Crystal; Symmetry; Theory; Remark; Result
Al0.51Hf0.49O0.68N0.71 glass; -; ML-r²SCAN+rVV10; a learned potential made the glass; Young's modulus 171 GPa
intermetallic ZnPtSn2(331); Fm-3m; ML-DFT-PBEsol; -; work function Φ 4.3 eV
LiUN2 (lithium uranium nitride); I4_1/amd; ML-DFT-HSE06; -; estimated electronic band gap 2.2 eV
Tl(0001)–CaF2(111) (fluorite structure) interface; -; ML-r²SCAN+rVV10 with HSE06 band edges; -; n-SBH 3.2 eV